Estimates for ideal, clean interfaces

We ran ML-predicted r2SCAN+rVV10 on bcc V (100) on a rhombohedral InSe (0001) substrate (remark: this method failed a lab check: work of separation) and found that its work of separation is 1.84 J/m².
When cubic Ba₃SnO (110) on a rhombohedral AgScO₂ (0001) substrate is calculated with ML-predicted r2SCAN+rVV10 (remark: this method failed a lab check: work of separation), the work of separation is 2.4 J/m².